MgHfF₆ in R3̄m by ML-DFT (r2SCAN) -> electron density of states mass 4.6 m_e
Na₉Ho₃Zn₅O₄F₂₀ in P2 by ML-DFT (r2SCAN) -> electron density of states mass 0.56 m_e
InTiO3Cl in C2/m by ML-DFT (r2SCAN) -> electron density of states mass 7.7 m_e
B₇H₅N₃O₆ in P1̄ by ML-r2SCAN+rVV10 -> electron density of states mass 2.44 m_e
SrSnS₂ in Pmc2₁ by ML-r2SCAN+rVV10 -> electron density of states mass 0.47 m_e
LaBe₂B₃O₈ in Cc by ML-r2SCAN+rVV10 -> electron density of states mass 29 m_e
RbLuMo₂O₈ in P3̄m1 by ML-DFT (r2SCAN) -> electron density of states mass 3.2 m_e
Be2Al2Se4S in P-3m1 by ML-r2SCAN+rVV10 -> electron density of states mass 0.94 m_e
Ba₂Si(OH)₈ in P2 by ML-r2SCAN+rVV10 -> electron density of states mass 0.48 m_e
Li2Se in Pnma by ML-DFT (r2SCAN) -> electron density of states mass 0.57 m_e
K₃Np₂PuSe₆ in C2/m by ML-r2SCAN+rVV10 -> electron density of states mass 8.0 m_e
CsRbPSe2 in P4/nmm by ML-r2SCAN+rVV10 -> electron density of states mass 1.84 m_e
Ba₆Co₇F₂₆ in Cm by ML-r2SCAN+U -> electron density of states mass 20.8 m_e
ordered Rb₀.₇₅K₀.₂₅Cl in Cmmm by ML-r2SCAN+rVV10 -> electron density of states mass 0.42 m_e
K₂LiTlI₄ in P2/m by ML-r2SCAN+rVV10 -> electron density of states mass 0.83 m_e
Mg2PbCl6F6 in P21/c by ML-r2SCAN+rVV10 -> electron density of states mass 2.50 m_e